formula & symmetry & functional & estimated direct gap E$_g$^dir [eV] \\
\hline
Li$_2$Cu$_3$I$_4$Cl$_4$ & P2$_1$2$_1$2$_1$ & ML-DFT-HSE06 & 1.49 \\
Li$_4$Y$_3$BiF$_{16}$ & P-4 & ML-DFT-HSE06 & 7.59 \\
K$_6$H$_9$OF$_3$ & Pc & ML-DFT-HSE06 & 5.96 \\
magnesium selenate & Pnma & ML-DFT-r2SCAN & 4.39 \\
Pt$_2$SiS$_6$ & C2/m & ML-r2SCAN+rVV10 & 1.63 \\
Na$_3$MgCl$_5$ & I4/mcm & ML-r2SCAN+rVV10 & 5.33 \\
Ca$_4$MgSb$_2$S$_2$O$_{14}$ & P1 & ML-DFT-HSE06 & 4.83 \\
RbIn6As5Se2 & P-4m2 & ML-DFT-HSE06 & 0.72 \\
Sr$_{12}$Te$_8$S$_3$O & P-3m1 & ML-DFT-HSE06 & 2.52 \\
CrGaSn$_4$Mo$_2$O$_{13}$ & P2$_1$/m & ML-DFT-PBEsol & 0.68 \\
hafnium(IV) oxynitrate & Cmc2$_1$ & ML-DFT-HSE06 & 4.97 \\
Li$_3$HSeBrCl$_2$ & Pmn2$_1$ & ML-r2SCAN+rVV10 & 3.45 \\
KCs$_2$CuBr$_4$ & Cmcm & ML-r2SCAN+rVV10 & 2.61 \\
CoSnF$_4$ & C2/c & ML-DFT-PBEsol & 2.02 \\
K2TlUSe4 & P2/m & ML-DFT-HSE06 & 1.08 \\
AlTeS$_3$ & P2$_1$/c & ML-r2SCAN+rVV10 & 0.44 \\